Compound & Symmetry & Case & Theory & Result \\
\hline
CsK7Sr8Sb8 & P-62m & - & ML-r²SCAN+rVV10 & r2SCAN-BTE orientationally averaged lattice thermal conductivity at 300 K in the isotopically pure limit 0.89 W/m-K \\
Ba$_3$Cu$_4$Pd$_4$ & Cmcm & (001)-oriented surface & ML-RPBE & DFT (RPBE) adsorption energy for H* -0.42 eV \\